Rough figures, taken from calculations and perturbed at random

m-HfO2, F_i defect in the first coordination shell of an interstitial H atom; approximate HSE06 (remark: F_i–H_i can rearrange into a lower defect); thermodynamic +1/0 level above the valence band: 1.19 eV